Estimates, from a fitted model

Columns: ML-estimated enthalpy of formation [eV/atom]; ML-estimated bulk modulus [GPa]
Na3ErZn2O5: -2.24 84
Ir3Pd7: 0.08 235
PrTaO4: -3.52 156
MgN2: -0.31 86
ClH4AlSe2O8: -1.30 28.0
MgGe2: -0.12 54
LiNd (space group No. 221): -0.01 25.4
DyRhO3 (space group Pnma): -2.50 199